Estimates for ideal, clean interfaces

surrogate r2SCAN+rVV10 predicts that a cubic MgPd(100)/trigonal MgCl2(0001) stack (remark: this method failed a lab check: work of separation) has a work per unit area to separate the interface into two free surfaces of 0.43 J m⁻².
surrogate r2SCAN+rVV10 predicts that a tetragonal Ta2B(101)/hexagonal MoN(10-11) stack has a work per unit area to separate the interface into two free surfaces of 5.31 J m⁻².
surrogate r2SCAN+rVV10 gives a rhombohedral RbLuO2(0001)/4H-CdBr2(0001) [4H polytype] stack a work per unit area to separate the interface into two free surfaces of 0.26 J m⁻².
surrogate r2SCAN+rVV10 predicts that an ε-GaSe(0001)/cubic Rb2TeCl6(111) stack has a work per unit area to separate the interface into two free surfaces of 0.23 J m⁻².
surrogate r2SCAN+rVV10 gives a H-phase Ti2AlN(10-10)/tetragonal NbRu(110) stack a work per unit area to separate the interface into two free surfaces of 2.62 J m⁻².
surrogate r2SCAN+rVV10 gives an A15 Nb3Au(111)/monoclinic PrCuS2(001) stack (remark: this method failed a lab check: work of separation) a work per unit area to separate the interface into two free surfaces of 2.35 J m⁻².
surrogate r2SCAN+rVV10 predicts that an α-CaF2(110)/rhombohedral SbI3(01-12) stack has a work per unit area to separate the interface into two free surfaces of 0.26 J m⁻².
surrogate r2SCAN+rVV10 predicts that an orthorhombic TiSi(210)/orthorhombic TiGe2(111) stack has a work per unit area to separate the interface into two free surfaces of 2.45 J m⁻².
surrogate r2SCAN+rVV10 gives Ce(111) on KCl(001) (rock salt structure) (remark: this method failed a lab check: a work of adhesion's change between two substrates) a reversible work per unit area to separate the interface into two free surfaces of 0.48 J m⁻².
surrogate r2SCAN+rVV10 predicts that La(111) on NiGe(210) (MnP structure) (remark: this method has passed no lab check, and failed one on pairs that react) has a reversible work per unit area to separate the interface into two free surfaces of 2.95 J m⁻².
surrogate r2SCAN+rVV10 predicts that a rhombohedral LaCuO2(01-12)/tetragonal Pb2ZrTiO6(110) [perovskite (100)] stack has a work per unit area to separate the interface into two free surfaces of 1.67 J m⁻².
surrogate r2SCAN+rVV10 gives an orthorhombic Y3Ge5(010)/rhombohedral Ag3AsSe3(11-20) stack (remark: this method failed a lab check: work of separation) a work per unit area to separate the interface into two free surfaces of 1.38 J m⁻².
surrogate r2SCAN+rVV10 gives a γ-Ni(111)/B2 HoHg(110) stack a work per unit area to separate the interface into two free surfaces of 3.12 J m⁻².
surrogate r2SCAN+rVV10 predicts that I4/mmm VNi3(001) on Fd-3m La2Sn2O7(100) (remark: this method failed a lab check: work of separation) has a work per unit area to separate the interface into two free surfaces of 1.95 J m⁻².
surrogate r2SCAN+rVV10 gives a hexagonal close-packed Lu(10-10)/β-Co(100) stack a work per unit area to separate the interface into two free surfaces of 3.67 J m⁻².
surrogate r2SCAN+rVV10 predicts that Ce(001) on top of GaPO4(01−12) (berlinite type) (remark: this method failed a lab check: a work of adhesion's change between two substrates) has a reversible work per unit area to separate the interface into two free surfaces of 2.29 J m⁻².